CaZnSe₂ [No. 26]; ML-hybrid DFT (HSE06); clamped-ion dielectric permittivity ε(∞): 4.99
C₆H₁₆ClN [No. 159]; ML-hybrid DFT (HSE06); clamped-ion dielectric permittivity ε(∞): 2.37
H₉C₁₃N₅O₈ [No. 143]; ML-hybrid DFT (HSE06); clamped-ion dielectric permittivity ε(∞): 2.92
Ba₃VO₅ [No. 130]; ML-hybrid DFT (HSE06); clamped-ion dielectric permittivity ε(∞): 3.69
Ba₂Li₂HfS₅ [No. 12]; ML-DFT (r2SCAN); clamped-ion dielectric permittivity ε(∞): 5.44
Ba₂PbWO₆ [No. 14]; ML-DFT (r2SCAN); electronic part of the relative permittivity at the r²SCAN level: 5.02
CdGeN₃H₆In₃ [No. 9]; ML-hybrid DFT (HSE06); clamped-ion dielectric permittivity ε(∞): 5.37
Zn4B6O12S [I-43m]; ML-DFT (r2SCAN); clamped-ion dielectric permittivity ε(∞): 3.26
K₃AcPr₃ScP₁₂O₃₉ [No. 15]; ML-r2SCANh; clamped-ion dielectric permittivity ε(∞): 2.59
CaMgTa₂Nb₂Cu₂O₁₄ [No. 2]; ML-DFT (r2SCAN); clamped-ion dielectric permittivity ε(∞): 5.37
TlFeCO₄ [No. 129]; ML-r2SCAN+U and HSE06; clamped-ion dielectric permittivity ε(∞): 4.10
Sr₃CeMn₂Sc₂O₁₂ [No. 166]; ML-hybrid DFT (HSE06); clamped-ion dielectric permittivity ε(∞): 5.17
ScCrS₃ [No. 148]; ML-hybrid DFT (HSE06); clamped-ion dielectric permittivity ε(∞): 8.3
Tl₂AcAlS₄ [No. 166]; ML-DFT (r2SCAN); clamped-ion dielectric permittivity ε(∞): 6.40
SrBiBSe₄ [No. 12]; ML-DFT (r2SCAN); electronic part of the relative permittivity at the r²SCAN level: 7.34
HgS [No. 154]; ML-hybrid DFT (HSE06); clamped-ion dielectric permittivity ε(∞): 7.00
LiBSe₂ [No. 122]; ML-r2SCANh; clamped-ion dielectric permittivity ε(∞): 5.65
Li4SrSi3O9 [R32]; ML-hybrid DFT (HSE06); clamped-ion dielectric permittivity ε(∞): 2.54
ordered Na₂Li₂Mo₀.₅W₀.₅Se₅ [No. 79]; ML-hybrid DFT (HSE06); clamped-ion dielectric permittivity ε(∞): 7.49
AuVO₄ [No. 14]; ML-PBEsol+U, on the structure from r2SCAN+U; clamped-ion dielectric permittivity ε(∞): 5.35
K₂Na₄Co₂S₅ [No. 136]; ML-hybrid DFT (HSE06); clamped-ion dielectric permittivity ε(∞): 3.79
CoFe₂V₃(PO₄)₆ [No. 1]; ML-hybrid DFT (HSE06); clamped-ion dielectric permittivity ε(∞): 3.67
CaTiV4RuO15 [P21]; ML-r2SCAN and HSE06; clamped-ion dielectric permittivity ε(∞): 4.40
SiGe2N2O3 [Ima2]; ML-DFT (r2SCAN); clamped-ion dielectric permittivity ε(∞): 3.33